Machine-learning estimates, not calculations

- monoclinic HfO2, Sn on Hf's site next to interstitial N: ML-predicted HSE06 binding energy (positive if they attract) (Fermi level at the host's own trapped hole's level) 0.5 eV